According to ML-DFT-r2SCAN, SrSmCuO3Cl [P4/nmm] has a CBM effective mass of 1.06 mₑ.
At the ML-r²SCAN+rVV10 level, NaBiSeS [R3m] shows a formation energy per atom of -0.87 eV/atom.
According to ML-HSE06 with spin–orbit coupling, the junction between AlSb and In<sub>0.375</sub>Al<sub>0.125</sub>Ga<sub>0.5</sub>As (substrate: GaSb(110)) (remark: this method failed a lab check) has a VBO (AlSb − In<sub>0.375</sub>Al<sub>0.125</sub>Ga<sub>0.5</sub>As) of 0.11 eV.
At the ML-r²SCAN+rVV10 level, CuAu<sub>3</sub>Ga<sub>4</sub>Te<sub>8</sub> [P-4] shows an estimated electronic band gap of 0.17 eV.
According to ML-DFT-r2SCAN, the (10-1) facet of TaV<sub>5</sub>N<sub>4</sub> [C2/m] has a surface energy γ of 1.87 J/m2.
According to ML-DFT-HSE06, Sr16Ni15RhO48 [Cm] has an estimated electronic band gap of 1.98 eV.
At the ML-DFT-HSE06 level, N<sub>O</sub> in klebelsbergite (Sb<sub>4</sub>O<sub>4</sub>(SO<sub>4</sub>)(OH)<sub>2</sub>) (remark: further charges may be stable) shows a charge-state transition level (0/1-) referenced to the VBM of 0.88 eV.
At the ML-r²SCAN+rVV10 with HSE06 band edges level, Ag(111) on top of Bi<sub>2</sub>Te<sub>3</sub>(0001) (remark: this method failed a lab check) shows an E<sub>c</sub> − E<sub>F</sub> at the interface of -0.87 eV.
According to ML-HSE06 with spin–orbit coupling, the junction between Al<sub>0.1875</sub>Ga<sub>0.8125</sub>N and In<sub>0.0625</sub>Al<sub>0.3125</sub>Ga<sub>0.625</sub>N (substrate: Al<sub>0.5625</sub>Ga<sub>0.4375</sub>N(0001)) (remark: this method failed a lab check) has a CBO (In<sub>0.0625</sub>Al<sub>0.3125</sub>Ga<sub>0.625</sub>N − Al<sub>0.1875</sub>Ga<sub>0.8125</sub>N) of -0.07 eV.
At the ML-RPBE level, the (010) facet of Bi<sub>2</sub>Ga<sub>4</sub>O<sub>9</sub> [Pbam] shows a ΔE_CO* (RPBE) of -0.11 eV.
According to ML-DFT-r2SCAN, Ho<sub>2</sub>PtCu<sub>6</sub>Si<sub>4</sub> [R-3m] has an electron-phonon resistivity at 300 K of 22.5 μΩ cm.
At the ML-DFT-r2SCAN level, the (11-20) facet of Mg<sub>6</sub>In<sub>2</sub>SbP<sub>5</sub> [P6<sub>3</sub>/mcm] (from the bulk band edges) shows an ionization potential of 4.36 eV.
At the ML-r²SCAN+rVV10 level, La<sub>2</sub>O<sub>3</sub>-ZrO<sub>2</sub> glass (molar ratio 57.5:42.5) (remark: a learned potential made the glass) shows a Young's modulus (Y) of 90 GPa.
According to ML-DFT-r2SCAN, KNaAlInGe2 [F-43m] has a formation energy per atom of -0.16 eV/atom.
At the ML-r²SCAN, without spin-orbit coupling, over all directions level, CaCoO<sub>3</sub> [P-1] shows a CBM effective mass of 13.1 mₑ.
At the ML-DFT-r2SCAN level, Y<sub>2</sub>O<sub>3</sub>/Al<sub>2</sub>O<sub>3</sub>-doped SiO<sub>2</sub> glass (4.9 mol% Y<sub>2</sub>O<sub>3</sub> and 4.4 mol% Al<sub>2</sub>O<sub>3</sub>) (remark: a learned potential made the glass) shows an energy of formation of -3.00 eV/atom.